Approximate values: calculated results with some random noise added.

Checked the approximate r²SCAN highest TS energy among impurity hops for N migration by the vacancy mechanism in Y3Al5O12 (Ia-3d, garnet, on O's site, paired with a vacancy of O, charge -1) (remark: At the highest saddle the closed shell isn't the lowest electronic state) and got 3.10 eV.
In this work, the shift in the Schottky barrier for electrons for Sb substituting for Si in plane 5 (site 4, 4 Si neighbors) at the a-Ti₀.₅₀Si₀.₅₀/Si interface, sample 14 at the approximate HSE06 (VASP, unrelaxed) level is -0.93 eV.
The predicted valence band offset ΔEv (positive if lower in the second layer) for the interface of LaAl₀.₅Sc₀.₅O₃ with KNbO₃ (substrate: NaTa₀.₇₅Nb₀.₂₅O₃(001)), using approximate dielectric-dependent hybrid + SOC, is about -0.27 eV.
The approximate r²SCAN data give the interface segregation energy with respect to a bulk-like site in In₀.₅Al₀.₅P for substitutional Be on the Al, Ga or In site at the In₀.₅Al₀.₅P/In₀.₅Ga₀.₅P(001) heterointerface (0.78 x 10^14 cm^-2) as -0.2 eV.
The E(+/0) - E_VBM obtained with approximate r²SCAN for a substitutional Ga impurity at the Si site next to a substitutional N impurity at the O site (GaSi–NO) in α-quartz silicon dioxide (P3₂21, trigonal) is 0.7 eV.
Approximate r²SCAN | diffusion of Ir-site Ga via Ir vacancies in Ir (iridium) | Ea for diffusion | 3.30 eV
With the approximate r²SCAN (Ansatz, on a learned potential's structure, coarse mesh) functional, the segregation energy per point defect for a Σ27(115) grain boundary in Cu with substitutional S at the loose site (2-fold supercell) works out to -0.55 eV.
In this work, the barrier height ΦBp for a crystalline Ta₃WN₄ electrode on a-Al₂O₃ (remark: a learned potential made the glass; doubtful) at the approximate r²SCAN with HSE06 band edges level is 3.8 eV.
When the GaP/Si(001) heterojunction with S replacing an interfacial Si atom (1.69 x 10^14 cm^-2) is treated with approximate HSE, the interface segregation energy E_seg with respect to bulk Si is -0.4 eV.
Modelling SnSe2 on antimonene (remark: unreliable, as it has next to no gap; this method failed a lab check: barrier for holes) with approximate r²SCAN+rVV10 with HSE06 band edges, one finds that the valence band offset ΔEv (positive if lower in the top layer) is about 1.02 eV.
Applied to a Zn-on-Ga antisite next to a vacancy on the In sublattice (ZnGa–VIn) in monoclinic InGaZnO₄ (IGZO) (P2/m, monoclinic, ordered arrangement of the alloy atoms) (remark: Zn_Ga–v_In(-4) can rearrange into a lower defect; Zn_Ga–v_In(-4) may not be converged; Zn_Ga–v_In can rearrange into a lower defect), approximate PBE0 gives the E(3-/4-) - E_VBM as about 1.95 eV.
At the approximate PBE0 level, the binding energy Eb ((Al(La)-Si(La))[2+] from Al(La)[+] + Si(La)[+], positive means attraction) for a substitutional Al impurity at the La site next to a substitutional Si impurity at the La site (AlLa–SiLa) in A-type lanthana is about -0.6 eV.
Property: valence band offset ΔEv (positive if lower in the second layer); system: the interface of Al₀.₃₁₂₅Ga₀.₆₈₇₅As₀.₂₅Sb₀.₇₅ with In₀.₉₃₇₅Ga₀.₀₆₂₅As (substrate: In₀.₉₃₇₅Ga₀.₀₆₂₅As(110)); approximate HSE06 + SOC value: about 0.34 eV.
The ideal work of separation obtained with approximate r²SCAN+rVV10 for TaB₂(101̄2) grown on CaO(100) (remark: this method failed a lab check: work of separation) is about 1.44 J/m2.
With the approximate r²SCAN functional, the upper bound on the migration barrier in the (0 0 1) plane for migration of the S interstitial in monoclinic InGaZnO₄ (IGZO) (P2/m, monoclinic, ordered crystalline, 2+ charge state) works out to 1.49 eV.
